Machine-learning estimates, not calculations

compound  case  method  binding energy of the neutral pair [eV]
ferroelectric orthorhombic HfO2  Ta occupying one Hf site directly beside one W atom in place of a host Hf atom  surrogate HSE06  0.24